Estimates, from a fitted model

Columns: ML-estimated melting temperature T_m [K]; ML-estimated thermal conductivity [W/(m K)]
Cd3P7 1059 3.92
ZrBr4 593 0.93
TmO 2791 24.4
SrPd3 1579 45.8
Sc2Nb 1731 15.0
ErLuO3 2560 3.53
Zn2Ge 789 21.4
ReNa2Cl6 (R-3) 698 1.03
DyTl3 1177 33.5
PrDy2Sb3 2235 8.9
Rb2HPtCl7 574 0.62
Er26Al8In9 1381 4.23
ReB 2853 76
CrZrP 2130 7.3
Cs3SmCl6 (Fm-3m) 1119 0.66
Li3VS4 1012 3.16
LiBr0.55Cl0.45 800 1.56
PdGa2 (P6/mmm) 984 48.5
La3DyS6 1957 1.36
Na2BeCl4 730 1.42
PPbTe3 (P2_1/c) 866 0.78
Ca6BiB3O12 1688 1.86
Gd6Ge3InBr9 1163 0.66
Mg6PtO8 2221 7.0
AlGe2Br9Cl8 322 0.73
SrSb2H12 370 2.16
MgMn(SiN2)2 1879 12.0
PBr3Te 420 0.84
ZnCaPdO3 1629 3.18
K3NdF6 1278 1.78
Sc1.2Fe0.8O3 (R-3c) 2050 8.3
Rb3CeBr6 942 0.65